Values estimated by a neural network for known or invented materials (not simulated directly):

When Li on Te's site in Li2Te2O5 (P21) (in the growth that favours it most) is calculated with ML-r2SCAN with HSE06 band edges (remark: further charges may be stable), the formation energy with Fermi level at valence band top (charge +2) is 1.46 eV. We ran ML-r2SCAN+rVV10 with HSE06 band edges on sulfur-site phosphorus (P_S) in SnSeS (P3m1) (Δμ at the growth limit of lowest defect ΔHf) (remark: further charges may be stable) and found that its formation energy with Fermi level at valence band top (charge +2) is 0.43 eV. When oxygen-site nitrogen (N_O) in GeSe2O6 (P2_1/c) (Δμ at the growth limit of lowest defect ΔHf) is calculated with ML-r2SCAN with HSE06 band edges (remark: further charges may be stable), the formation energy with Fermi level at valence band top (charge +2) is 1.40 eV. When oxygen-site arsenic (As_O) in ZrSiO4 (zirconium orthosilicate) (I4_1/a) (Δμ at the growth limit of lowest defect ΔHf) is calculated with ML-r2SCAN with HSE06 band edges (remark: further charges may be stable), the formation energy with Fermi level at valence band top (charge +2) is -1.01 eV. When a gallium vacancy (V_Ga) in NiGa2Sr3O7 (Cm) (Δμ at the growth limit of lowest defect ΔHf) is calculated with ML-r2SCAN with HSE06 band edges (remark: further charges may be stable), the formation energy with Fermi level at valence band top (charge +2) is 1.79 eV. When a magnesium vacancy (V_Mg) in MgTe (magnesium telluride) (P6_3mc) (Δμ at the growth limit of lowest defect ΔHf) is calculated with ML-r2SCAN with HSE06 band edges (remark: further charges may be stable), the formation energy with Fermi level at valence band top (charge +2) is 1.33 eV. We ran ML-r2SCAN+rVV10 with HSE06 band edges on a tellurium-on-selenium antisite (Te_Se) in In2TeSe2 (I4_1md) (Δμ at the growth limit of lowest defect ΔHf) (remark: further charges may be stable) and found that its formation energy with Fermi level at valence band top (charge +2) is 0.63 eV. When tantalum-site titanium (Ti_Ta) in γ-tantalum oxynitride (Δμ at the growth limit of lowest defect ΔHf) is calculated with ML-r2SCAN with HSE06 band edges (remark: further charges may be stable), the formation energy with Fermi level at valence band top (charge +2) is 0.78 eV. We ran ML-r2SCAN with HSE06 band edges on Al vacancy in Ga3AlP4 (P-43m) (in the growth that favours it most) (remark: further charges may be stable) and found that its formation energy with Fermi level at valence band top (charge +2) is 2.18 eV. We ran ML-r2SCAN with HSE06 band edges on lithium-site cobalt (Co_Li) in BeLiN (P2_1/c) (Δμ at the growth limit of lowest defect ΔHf) (remark: further charges may be stable) and found that its formation energy with Fermi level at valence band top (charge +2) is -0.61 eV. We ran ML-r2SCAN with HSE06 band edges on nitrogen-site carbon (C_N) in Hf2ON2 (I4/mmm) (Δμ at the growth limit of lowest defect ΔHf) (remark: further charges may be stable) and found that its formation energy with Fermi level at valence band top (charge +2) is 2.14 eV. When oxygen-site nitrogen (N_O) in Zn2SrO3 (P1) (Δμ at the growth limit of lowest defect ΔHf) is calculated with ML-r2SCAN with HSE06 band edges (remark: further charges may be stable), the formation energy with Fermi level at valence band top (charge +2) is 1.16 eV. When a selenium interstitial (Se_i) in CaB4Se7 (Pmn2_1) (Δμ at the growth limit of lowest defect ΔHf) is calculated with ML-r2SCAN with HSE06 band edges (remark: further charges may be stable), the formation energy with Fermi level at valence band top (charge +2) is 1.43 eV. When interstitial S in Mg2SnS4 (Pnma) (in the growth that favours it most) is calculated with ML-r2SCAN with HSE06 band edges (remark: further charges may be stable), the formation energy with Fermi level at valence band top (charge +2) is -0.14 eV. When an arsenic vacancy (V_As) in Ge2SbAsO7 (P2_1/m) (Δμ at the growth limit of lowest defect ΔHf) is calculated with ML-r2SCAN with HSE06 band edges (remark: further charges may be stable), the formation energy with Fermi level at valence band top (charge +2) is 2.38 eV. When a mercury vacancy (V_Hg) in HgS (mercuric sulfide) (P6_3mc) (Δμ at the growth limit of lowest defect ΔHf) is calculated with ML-r2SCAN with HSE06 band edges (remark: further charges may be stable), the formation energy with Fermi level at valence band top (charge +2) is 0.78 eV.